{"formula": "Sr3ScSi9SnRh13", "sg": "Amm2", "xc": "ML-r²SCAN", "volume [A^3/atom]": 16.5}
{"formula": "Sn3Ga2Sr2", "sg": "C2/m", "xc": "ML-r²SCAN", "volume [A^3/atom]": 28.4}
{"formula": "BaRuAl4", "sg": "Pmma", "xc": "ML-r²SCAN", "volume [A^3/atom]": 22.1}
{"formula": "GaHf4O7", "sg": "Imm2", "xc": "ML-r²SCAN", "volume [A^3/atom]": 13.4}
{"formula": "MgGeSn2", "sg": "Cmce", "xc": "ML-r²SCAN", "volume [A^3/atom]": 24.8}
{"formula": "TbLiS2", "sg": "R-3m", "xc": "ML-r²SCAN", "volume [A^3/atom]": 20.5}
{"formula": "ordered LaPt2Ge1.5Si0.5", "sg": "P-4m2", "xc": "ML-r²SCAN", "volume [A^3/atom]": 19.1}
{"formula": "PbTaCu6", "sg": "Pm-3", "xc": "ML-r²SCAN", "volume [A^3/atom]": 14.5}